{"formula": "Zn2SnSe4", "sg": "C2/m", "case": "(201) facet, from the bulk band edges", "xc": "ML-r2SCAN", "E_vac − E_VBM [eV]": 5.69}
{"formula": "SrGa2CoP4O15", "sg": "P-1", "case": "(001) facet, from the bulk band edges", "xc": "ML-r²SCAN+U", "E_vac − E_VBM [eV]": 6.31}